However they are worded, all statements below give machine-learned estimates of the named method's results, not calculations or measurements. Some random noise has been added.

The ML-HSE06 number for the binding energy Eb (neutral pair from neutral constituents, energy released on pairing) of Ni on Si's site next to S on Si's site in diamond cubic Si (Fd-3m) is about 2.47 eV.
Within ML-HSE06, the pair binding energy (energy cost of separating the pair) for neutral pair from neutral constituents for S on O's site next to interstitial Cr in Si2N2O (Cmc21) comes to about 0.7 eV.
The predicted best-site segregation energy (interface minus semiconductor interior) for the ScAg/Si (110) heterointerface hosting a single Mg atom replacing Si (remark: an idealized interface), using ML-r2SCAN, is about -2.4 eV.
The ML-r2SCAN+rVV10 impurity-modified work of separation for an overlayer of RuAl (110) on W2C (101) with 11.8 atoms/nm² of S at the buried interface (remark: this method has passed no lab check, and failed one on pairs that react) is 2.3 J m-2.
Estimated complex binding energy for neutral pair from neutral constituents (energy released on pairing) for Cl on N's site next to interstitial vanadium in wurtzite GaN (P63mc) (ML-HSE06): 0.3 eV.
Based on ML-r2SCAN, the segregation energy (dopant energy at the best interface site minus that inside the semiconductor) for interstitial Pt where Sr5Ge3 meets SiGe (001) (remark: an idealized interface) is estimated at about -2.6 eV.
When an interface between Ga and Si (110) containing a substitutional Sb atom (remark: an idealized interface) is treated with ML-r2SCAN, the dopant segregation energy (best interface site relative to the semiconductor interior, negative if the interface is preferred) is about -1.23 eV.
Modelling a nearest-neighbor Na<sub>Si</sub>–P<sub>C</sub> pair in 3C-silicon carbide (F-43m) with ML-HSE06, one finds that the pair binding energy (isolated defects minus complex) for neutral pair from neutral constituents is about 2.2 eV.
Entry for a defect pair of a substitutional palladium dopant and a substitutional bismuth dopant in diamond cubic silicon (#227): ML-HSE06 binding energy (neutral defects, energy released on pairing) = 1.9 eV.
The ML-r2SCAN result for the work of separation (relaxed, with the impurity staying on whichever surface gives the lower energy) of an interface holding an amount of N equivalent to 0.56 ML between Pb (001) and NiSi (011) (remark: not checked against measurements) is 1.07 J m-2.
ML-HSE06 puts the association energy for neutral pair from neutral constituents (isolated defects minus complex) for a copper–zinc defect pair (Cu_i–Zn_Si) in zinc-blende SiGe (ordered mixed crystal) at 1.7 eV.
